Machine-learning estimates for possibly hypothetical materials:

When La3Y5Al30B2 (#187) is calculated with ML-r2SCAN meta-GGA, the reflectance (550 nm) is 65.5 %. We ran ML-r2SCAN meta-GGA on Sr4Ca5Zn4SiNi (I4/m) and found that its reflectance (550 nm) is 59.6 %.